ML-DFT (LDA) predicts that L21 ZrNi2Sn has a bulk modulus of 181 GPa.

ML-r²SCAN+rVV10 predicts that RbInTeO (space group Ima2) has a bulk modulus of 27.2 GPa.